# Machine-learning estimates

[ML-HSE06 + spin-orbit coupling] interface of Al0.625Ga0.375P with In0.125Al0.875As, strained to GaAs (001) (remark: this method failed a lab check): barrier height for electrons going from Al0.625Ga0.375P to In0.125Al0.875As = 0.31 eV
[ML-r2SCAN] monoclinic Al3Ni2In4 [C2/m]: bulk elastic modulus = 74 GPa
[ML-HSE06] PuSe2 [Fd-3m]: predicted energy band gap = 0.00 eV
[ML-r²SCAN with HSE06 band edges] cubic K2Pb2O3 [I213], antisite K on the Pb sublattice, at the defect's most favorable μ limit (remark: further charges may be stable): defect formation energy with EF halfway between the VBM and CBM = 0.38 eV
[ML-r2SCAN] trigonal ThFe2B2 [P-3m1]: G-modulus = 71 GPa
[ML-r2SCAN] Y6O8(O2) [C2/m]: electron effective mass = 1.55 m₀
[ML-r2SCAN] In5Ga2 [P-3m1]: predicted energy band gap = 0.00 eV
[ML-r²SCAN+rVV10 with HSE06 band edges] Rb2Se3(110)/FeAs2(101) heterointerface: barrier height for holes going from Rb2Se3 to FeAs2 = -0.50 eV
[ML-r²SCAN+rVV10] trigonal ordered AuTe1.5Se0.5 [P-3m1], (10-13) surface: surface energy per unit area = 0.44 J/m²
[ML-r2SCAN] cubic Pd2VGa [Fm-3m], (311) surface: surface energy per unit area = 1.69 J/m²
[ML-DD-RSH-CAM] Sr6Pd5O15 [C2], interstitial H (remark: further charges may be stable): E(+1/0) - E_VBM = 2.09 eV
[ML-r²SCAN with HSE06 band edges] tetragonal ordered In0.5Al0.5P [I-42d], Mg on the In site (remark: further charges may be stable): E(0/-1) - E_VBM = 0.06 eV
[ML-r2SCAN] rhombohedral Y2Pd3Al5 [R3]: electrical resistivity at 300 K = 48 μΩ·cm
[ML-RPBE] monoclinic Ge3O4F [C2/m], (111) surface: hydrogen adsorption energy calculated with the RPBE functional = 0.04 eV
[ML-r2SCAN] tetragonal Ta2Ni9Zn [P4/mmm]: ΔEf = -0.29 eV/atom
[ML-r2SCAN] K3SrLiMo2O10 [C2/c]: bulk elastic modulus = 34.6 GPa